Properties predicted by machine learning for materials that may not exist (not simulated directly):

ML-r2SCAN with hybrid band edges run on amorphous SiN1.04O0.44 on 4H-SiC (remark: a learned potential made the glass; this method failed a lab check) finished: barrier height for electrons going from the semiconductor to the insulator = 1.95 eV